Rough figures, taken from calculations and perturbed at random.

In this work, the highest transition-state energy among solute hops for the Ru–vacancy pair moving on the Co sublattice in hcp Co (P6$_3$/mmc, No. 194) at the approximate DFT-r2SCAN level is about 0.4 eV.
The entry for iron in ruthenium at 800 K records the approximate DFT-r2SCAN intergranular segregation free energy as about -0.61 eV.
Result for the In$_{0.25}$Ga$_{0.75}$As$_{0.8125}$Sb$_{0.1875}$/Ga$_{0.125}$In$_{0.875}$As interface, pseudomorphic on InP(110), approximate HSE06 with spin–orbit coupling level, conduction band offset ΔE$_c$ (positive if lower in In$_{0.25}$Ga$_{0.75}$As$_{0.8125}$Sb$_{0.1875}$): about -0.1 eV.
Using approximate DFT-r2SCAN, we find that the pair binding energy ($\mathrm{V_{Zn}}^{2-}$ + $\mathrm{H_{i}}^{+}$ -> ($\mathrm{V_{Zn}}$–$\mathrm{H_{i}}$)$^{-}$, > 0 is attractive) for the $\mathrm{V_{Zn}}$-$\mathrm{H_{i}}$ associate in InGaZnO$_4$ (P2/m, No. 10, alloy in an ordered configuration) is about 2.2 eV.
Entry for the $\mathrm{Si_{Y}}$-$\mathrm{V_{Y}}$ associate in cubic Y$_2$O$_3$ (Ia$\bar{3}$, No. 206) (remark: the host may rearrange around Si_Y–v_Y(-4); Si_Y–v_Y(-4) may not be converged): approximate DFT-r2SCAN (2−/4−) CTL above the VBM = 4.78 eV.
Q: What is the approximate DFT-r2SCAN (0/−) CTL above the VBM for the $\mathrm{La_{Hf}}$-$\mathrm{Si_{Hf}}$ associate in monoclinic HfO$_2$ (P2$_1$/c, No. 14)? A: 0.49 eV.
Evaluating the energy of transfer from bulk Si$_{0.25}$Ge$_{0.75}$ to bulk germanium for the Ge/Si$_{0.25}$Ge$_{0.75}$(001) heterojunction with an interfacial Ge or Si atom replaced by S (1.59·10¹⁴ at./cm²) (remark: the alloy is an ordered stand-in) with approximate DFT-HSE06 gives 0.33 eV.
Method: approximate DFT-r2SCAN; property: migration energy in the (0 0 1) plane; structure: Ge diffusing interstitially in corundum Al$_2$O$_3$ (R$\bar{3}$c, No. 167, net charge 0); value: 1.98 eV.
Turning to Ga on Al's site next to a vacancy of Al in wurtzite AlN (P63mc) (remark: Ga_Al–v_Al can rearrange into a lower defect), the approximate DFT-HSE06 (+/0) CTL below the CBM amounts to 4.27 eV.
